Task: estimate the ML-DFT (r2SCAN) result for KY2NbO6 (C2/m) (at 300 K).
Answer: isotopically pure lattice thermal conductivity 5.1 W/(m K)